# Machine-learning estimates (not simulated directly)

Within ML-r²SCAN, HgIr2S4 (space group R3) is found to have a G of 47 GPa.

NbCl5 (space group P21/c, monoclinic) was studied in ML-r2SCAN+rVV10, where its mh* equals 8 m0.